Surrogate-model predictions for possibly hypothetical materials.

[ML-r²SCAN+rVV10 with HSE06 band edges] tetragonal ThOSe (001) contacted by rock-salt NbN (100) (remark: this method failed a lab check): barrier height Φ_Bn = -0.4 eV
[ML-r2SCAN meta-GGA] C4H7KO6 (P-6) (remark: without LO-TO splitting): ω_max(Γ) = 3328 cm⁻¹
[ML-r2SCAN meta-GGA] La7ScNbInGe2 (P6/mmm): electron-phonon resistivity at 300 K = 196 μΩ-cm
[ML-r²SCAN with HSE06 band edges] WNi4 on top of AlGaN2 (0001) (remark: this method failed a lab check): barrier height Φ_Bn = 1.8 eV